formula, space group, system, functional, remark, result
Na5Te, Pmmn, -, ML-r2SCAN, -, shear modulus G 5.2 GPa
Ti3Sc2Si3, P63/mcm, (10-12) surface, ML-PBEsol, -, WF 3.90 eV
Ta2NbGeAs2Pt18, "R3m, No. 160", -, ML-r2SCAN, -, estimated bandgap energy 0.00 eV
Ga4C3(10-14) slab, "R-3c, No. 167", -, ML-r2SCAN, -, IP 4.10 eV
Cd2GeP4, "Pnma, No. 62", "B substitutional on P (BP), in the growth regime where the defect forms most readily", ML-r2SCAN with HSE06 band edges, further charges may be stable, defect formation energy at mid-gap 2.33 eV
NaPtIn2, "Fm-3m, No. 225", -, ML-r2SCAN, -, formation energy per atom -0.42 eV/atom
CuScS2, "Pnma, No. 62", -, ML-r2SCANh, -, estimated bandgap energy 2.05 eV
Re in the Ti matrix (T = 700 K), -, -, ML-r2SCAN, -, free energy of grain boundary segregation -0.44 eV
P63WC64, "Fmmm, No. 69", -, ML-r2SCAN, -, estimated bandgap energy 0.35 eV
In0.25Al0.6875Ga0.0625N/InAlN (In content 18.75%) heterostructure grown on Al0.125Ga0.875N(0001), -, -, ML-HSE06 + SOC, this method failed a lab check, CBM of the second layer relative to the first layer 0.29 eV
LiAgRu2O4F4, P-1, -, ML-r2SCAN, -, formation energy per atom -1.60 eV/atom
Mg2CdSSe2, Cmc21, "Se migration by the interstitial mechanism, path: the easiest", ML-HSE06 on a learned potential's paths, -, activation energy for migration 0.49 eV
amorphous As33Ge9Se58, -, -, ML-r2SCAN+rVV10, a learned potential made the glass, ΔEf -0.08 eV/atom
"(Be,Lu)Ox-inserted amorphous SiO2/HfO2 (inserted cations: 75% Be, 25% Lu)", -, -, ML-r2SCAN, a learned potential made the glass; this method failed a lab check; the HfO2 is largely crystalline, Vth shift -0.034 V
AgBaF3, Cmcm, -, ML-r2SCAN, -, estimated bandgap energy 2.52 eV
amorphous Ca59Hf41 oxide, -, -, ML-r2SCAN with HSE06's shift, a learned potential made the glass; this method failed a lab check, estimated Tauc-plot optical bandgap 5.35 eV
"amorphous tungsten-silicon-boron-hydrogen (53 at.% W, 21 at.% Si, 9 at.% B and 17 at.% H, mass density 1.778 g cm⁻³)", -, -, ML-r2SCAN+rVV10, a learned potential made the glass, Young's modulus (Y) 167 GPa
Ti in the Cu matrix (T = 800 K), -, -, ML-r2SCAN, -, free energy of grain boundary segregation -0.42 eV
FrAu(10-11) slab, "P6_3/mmc, No. 194", -, ML-r2SCAN, -, surface formation energy 0.15 J m⁻²
HfVO, "Cmcm, No. 63", -, ML-r2SCAN, -, formation energy per atom -1.86 eV/atom
Pm-3m LaPd3(100) on C2/m AlNbO4(001), -, -, ML-r2SCAN+rVV10 with HSE06 band edges, this method failed a lab check, n-type SBH 0.68 eV
Ba9Li9Ta3Al2N16, "I4/m, No. 87", -, ML-r2SCAN, -, static dielectric constant κ 20.3
amorphous Ca0.7Y0.3O1.15 on Si, -, -, "ML-r2SCAN with hybrid band edges, after melting in r2SCAN", this method failed a lab check, electron tunneling barrier 1.27 eV
CaYAgHgO4, P2/m, "Li on Hg's site, in the growth that favours it most", ML-r2SCAN with HSE06 band edges, further charges may be stable, defect formation energy at mid-gap 0.87 eV